Machine-learning estimates, not calculations

We ran ML-estimated r2SCAN+rVV10 on the NdZn(100) (Pm-3m)/Nb5B6(010) (Cmmm) interface and found that its interfacial work of separation is 3.6 J/m^2. We ran ML-estimated r2SCAN+rVV10 on the LuMg(110) (Pm-3m)/Ti3AlN(111) (Pm-3m) interface and found that its interfacial work of separation is 3 J/m^2. When the LuRh2(100) (Fd-3m)/Ca2Ta2O7(100) (Fd-3m) interface is calculated with ML-estimated r2SCAN+rVV10 (remark: this method failed a lab check: work of separation), the interfacial work of separation is 2.5 J/m^2. We ran ML-estimated r2SCAN+rVV10 on R-3m HgIn(01-12) on F-43m BP(100) (remark: this method failed a lab check: work of separation) and found that its interfacial work of separation is 1.9 J/m^2. When the MoO2(101) (P42/mnm)/ThN(110) (Fm-3m) interface is calculated with ML-estimated r2SCAN+rVV10, the interfacial work of separation is 3.1 J/m^2. We ran ML-estimated r2SCAN+rVV10 on IrSi(011) with a Sc(0001) overlayer (remark: this method has passed no lab check, and failed one on pairs that react) and found that its interfacial work of separation is 4.6 J/m^2. We ran ML-estimated r2SCAN+rVV10 on ReB2(10−10) with a Ni(001) overlayer (remark: this method has passed no lab check, and failed one on pairs that react) and found that its interfacial work of separation is 5.2 J/m^2. When the Co2FeAl(111) (Fm-3m)/BaNb4O6(001) (P4/mmm) interface is calculated with ML-estimated r2SCAN+rVV10, the interfacial work of separation is 2.2 J/m^2. When the NdZn(110) (Pm-3m)/LuIr2(110) (Fd-3m) interface is calculated with ML-estimated r2SCAN+rVV10, the interfacial work of separation is 3.7 J/m^2. When OsB2(110) with a TiAl(101) overlayer is calculated with ML-estimated r2SCAN+rVV10 (remark: this method has passed no lab check, and failed one on pairs that react), the interfacial work of separation is 4.3 J/m^2. We ran ML-estimated r2SCAN+rVV10 on Fd-3m LiZn(100) on P63/mmc Tc(10-11) and found that its interfacial work of separation is 3.1 J/m^2. When the Cu2HgSiTe4(110) (I-42m)/CsAu(110) (Pm-3m) interface is calculated with ML-estimated r2SCAN+rVV10, the interfacial work of separation is 0.7 J/m^2. We ran ML-estimated r2SCAN+rVV10 on the Ca2PI(10-14) (R-3m)/BiOI(001) (P4/nmm) interface and found that its interfacial work of separation is 0.3 J/m^2. We ran ML-estimated r2SCAN+rVV10 on Pnma LaLuO3(111) on Immm RbO(011) and found that its interfacial work of separation is 0.7 J/m^2. When the BaNbO3(111) (Pm-3m)/MoN(11-20) (P63mc) interface is calculated with ML-estimated r2SCAN+rVV10, the interfacial work of separation is 4.1 J/m^2. We ran ML-estimated r2SCAN+rVV10 on the Ru2Si(001) (Pnma)/Cu3Ge(001) (Pmmn) interface and found that its interfacial work of separation is 3.7 J/m^2.